ML estimates for real and hypothetical materials

Calculations on LaPd2S6 in P-31m with ML-r²SCAN+rVV10 yield an elastic constant (C12) of 65 GPa.

Calculations on Sc4CuAl12 in Im-3m with ML-r2SCAN meta-GGA yield an elastic constant (C12) of 52 GPa.

With ML-r²SCAN+rVV10, we obtain for Ag2HgGeTe4 in I4/m an elastic constant (C12) of 36 GPa.

Calculations on Au4GeTiZn2 in R-3m, #166 with ML-r2SCAN meta-GGA yield an elastic constant (C12) of 114 GPa.